Surrogate-model predictions for possibly hypothetical materials.

## LiSrN [P4_2/mmc], Sn-on-N substitution (Sn(N))
an ML model of the study of a defect (r2SCAN, against HSE06's band edges) results
remark: further charges may be stable
defect formation energy at mid-gap under the most favorable growth conditions: 3.9 eV

## glassy Al0.65Ca0.26La0.09O1.37
ML-r2SCAN with HSE06's shift results
remark: a learned potential made the glass; this method failed a lab check
estimated optical band gap E_g from the Tauc plot: 5.9 eV

## Zr7Ta2N9 [Fm-3m]
ML-PBEsol results
E_f: -1.7 eV/atom

## Ta4O [P-3m1]
ML-r2SCAN results
estimated energy gap: 0.0 eV

## NaCl-type ThSe
ML-HSE06 results
estimated energy gap: 0.0 eV

## Sc4TiSb5 [I4/mmm]
ML-r2SCAN results
plasma frequency ω_p: 2.5 eV

## WO2 bilayer
ML-r2SCAN+rVV10 results
remark: this method failed a lab check
energy per unit area required to separate the layers: 0.43 J/m²

## BiMg2SbO6 [C2/m]
an ML model of an optimally tuned hybrid with spin-orbit coupling results
estimated energy gap: 4.3 eV

## VZn4Ir2Pd6Au3 [I4mm], neutral Ir vacancy (Vac(Ir)), Ir-rich
ML-r2SCAN results
E_f: 0.9 eV

## Cs4AgI3 [Cmmm], Ag–Cs antisite pair, charge: 0
ML-r2SCAN+rVV10 results
total energy change on exchanging the positions of two nearby atoms: 1.4 eV

## glassy silicon scandium oxynitride (Sc/(Si+Sc) = 0.12, N/(N+O) = 0.2)
ML-r2SCAN results
remark: a learned potential made the glass
per-atom formation energy: -2.6 eV/atom

## Mn2Pd9Bi [P4/mmm]
ML-r2SCAN results
modulus of rigidity (G): 49 GPa